# Machine-learning estimates for real and hypothetical materials (not first-principles results)

Formula & Space group & System & Theory & Result \\
\hline
SnGe$_3$O$_8$ & Immm, No. 71 & (011) surface & ML-DFT (r2SCAN) & E$_{ads}$ of NH$_3$ (r2SCAN) -1.62 eV \\
Ba-Sr-Mg compound Ba$_4$Sr$_2$Mg$_9$ & C2/m, No. 12 & (10$\bar{1}$) surface & ML-RPBE & S adsorption energy (RPBE) -2.78 eV \\
calcium rhodium arsenide Ca$_5$Rh$_{19}$As$_{12}$ & P$\bar{6}$2m, No. 189 & (10$\bar{1}$0) surface & ML-RPBE & S adsorption energy (RPBE) -1.80 eV \\
vanadium molybdenum boride VMo$_2$B$_4$ & Immm, No. 71 & (112) surface & ML-RPBE & O adsorption energy (RPBE) -0.81 eV \\
Mg5CBi2 & Pnma & (111) surface & ML-DFT (r2SCAN) & r²SCAN adsorption energy of F -2.44 eV \\
Fe-Ni-Ir compound Fe$_3$Ni$_2$Ir & Cmmm, No. 65 & (221) surface & an ML model of the study of adsorption in HSE06+D4 (starting from r2SCAN's structures) & energy of adsorption of OH from the D4-corrected HSE06 hybrid functional -0.80 eV \\
BaMg2AlSn & P63/m & (12-30) surface & ML-RPBE & N adsorption energy (RPBE) -0.82 eV \\
Na-Al-Sn compound Na$_2$AlSn$_2$ & I4$_1$/amd, No. 141 & (101) surface & an ML model of the study of adsorption in HSE06 (starting from r2SCAN's structures) & HSE06 adsorption energy of CO -0.48 eV \\
iron nickel germanide FeNi$_{15}$Ge$_4$ & P4/mmm, No. 123 & (115) surface & ML-DFT (r2SCAN) & E$_{ads}$ of H$_2$O (r2SCAN) -0.67 eV \\
hafnium tantalum boride HfTa$_2$B$_4$ & Immm, No. 71 & (112) surface & ML-RPBE & CO adsorption energy using the revised PBE functional of Hammer, Hansen and Nørskov -1.53 eV \\
Re$_4$CN & P$\bar{6}$m2, No. 187 & (20$\bar{2}$1) surface & ML-RPBE & C adsorption energy (RPBE) 0.99 eV \\
HgGeSb$_2$ & I$\bar{4}$2d, No. 122 & (114) surface & an ML model of the study of adsorption in HSE06 (starting from r2SCAN's structures) & ΔE_H* (HSE06) 0.12 eV \\
Er10S19 & P42/n & (001) surface & an ML model of the study of adsorption in HSE06 (starting from r2SCAN+rVV10's structures) & ΔE_O* (HSE06) 1.13 eV \\
titanium tungsten nitride Ti$_2$WN$_4$ & P4$_2$/mmc, No. 131 & (104) surface & an ML model of the study of adsorption in HSE06+D4 (starting from r2SCAN's structures) & N adsorption energy (HSE06+D4) 0.28 eV \\
wolframite InNbO$_4$ & - & (010) surface & an ML model of the study of adsorption in HSE06 (starting from r2SCAN's structures) & ΔE_H* (HSE06) 0.26 eV \\
Y-Al compound YAl$_3$ & P6$_3$/mmc, No. 194 & (10$\bar{1}$2) surface & ML-RPBE & CO adsorption energy using the revised PBE functional of Hammer, Hansen and Nørskov -0.95 eV \\
Ti20Al4C13 & Pnma & (010) surface & ML-RPBE & O adsorption energy (RPBE) -2.73 eV \\
tin germanide Sn$_2$Ge & Cm, No. 8 & (001) surface & ML-RPBE & CO adsorption energy using the revised PBE functional of Hammer, Hansen and Nørskov -0.20 eV \\
LuMnSiO5 & C2/c & (111) surface & an ML model of the study of adsorption in HSE06+D4 (starting from r2SCAN's structures) & F adsorption energy (HSE06+D4) -0.15 eV \\
Y-Ni-Ga compound YNiGa & P$\bar{6}$2m, No. 189 & (11$\bar{2}$1) surface & ML-RPBE & HCOO adsorption energy using the revised PBE functional of Hammer, Hansen and Nørskov -2.77 eV \\
MnSbSe$_4$ & C2/m, No. 12 & (10$\bar{1}$) surface & an ML model of the study of adsorption in HSE06 (starting from r2SCAN's structures) & HSE06 adsorption energy of CO -0.21 eV \\
scandium zinc germanide Sc$_2$Zn$_3$Ge & I4/m, No. 87 & (100) surface & ML-DFT (r2SCAN) & r²SCAN adsorption energy of F -2.65 eV \\
Al3GaW4 & P-6m2 & (10-11) surface & an ML model of the study of adsorption in HSE06 (starting from r2SCAN's structures) & HSE06 adsorption energy of CO -2.16 eV \\
BaTh31 & Pm-3m & (100) surface & ML-RPBE & C adsorption energy (RPBE) 1.03 eV \\
ScTi2Cu4 & I4/mmm & (301) surface & ML-RPBE & C adsorption energy (RPBE) 0.97 eV \\
lanthanum indium oxide La$_3$InO & Pm$\bar{3}$m, No. 221 & (321) surface & ML-RPBE & N adsorption energy (RPBE) -1.95 eV \\
Mg$_2$SbN$_3$ & P$\bar{4}$m2, No. 115 & (110) surface & an ML model of the study of adsorption in HSE06+D4 (starting from r2SCAN+rVV10's structures) & S adsorption energy (HSE06+D4) -0.80 eV \\
strontium neptunium oxide SrNp$_2$O$_6$ & P$\bar{3}$1m, No. 162 & (0001) surface & ML-RPBE & O adsorption energy (RPBE) 3.02 eV \\
iron yttrium oxide FeYO$_3$ & R$\bar{3}$, No. 148 & (0001) surface & an ML model of the study of adsorption in HSE06 (starting from r2SCAN's structures) & HSE06 adsorption energy of OH 1.07 eV \\
TiCu2Ga2 & P4/nmm & (112) surface & ML-RPBE & H adsorption energy (RPBE) -0.38 eV \\
Sr-Ag-Sn compound Sr$_2$AgSn & P4/mmm, No. 123 & (101) surface & ML-DFT (r2SCAN) & r²SCAN adsorption energy of H -0.47 eV \\
Y-Ni-Ga compound Y$_3$Ni$_6$Ga$_2$ & I2$_1$3, No. 199 & (110) surface & ML-RPBE & CH$_3$ adsorption energy using the revised PBE functional of Hammer, Hansen and Nørskov 0.21 eV \\